Estimates, from a fitted model

Does anyone have the ML-estimated lattice thermal conductivity of Ti0.867Fe1.463Sb0.9As0.1 handy?
It's 3.86 W/m·K.